Estimated by a model fitted to DFT

compound; functional; remark; W_sep [J m⁻²]
Pd4Se(110)/CoPt(001) interface; estimated r2SCAN+rVV10; -; 3.38
RuAl(110) on Sn-ended CaSnO3(010) (orthorhombic perovskite structure); estimated r2SCAN+rVV10; this method failed a lab check: a work of adhesion's change between two substrates; 2.4
Nb(100)/Co2FeSi(110) interface; estimated r2SCAN+rVV10; -; 4.51
Fm-3m Cu(100) on Cmcm InBr(110); estimated r2SCAN+rVV10; this method failed a lab check: work of separation; 0.93
P63/mmc MoTe2(0001) on P4/nmm BaZrN2(001); estimated r2SCAN+rVV10; -; 0.5
triclinic HfZrO4(001) [baddeleyite (001)]/NaI(100) interface; estimated r2SCAN+rVV10; -; 0.4
ScPt3(110)/BaNbO3(100) interface; estimated r2SCAN+rVV10; -; 2.51
TaB(010)/cubic BN(110) interface; estimated r2SCAN+rVV10; this method failed a lab check: work of separation; 2.9